Surrogate-model predictions for materials that may not exist (not first-principles results):

(010)-oriented FeLaH4 surface [Cmcm] by ML-RPBE => RPBE-calculated hydrogen adsorption energy ΔE_H* 0.31 eV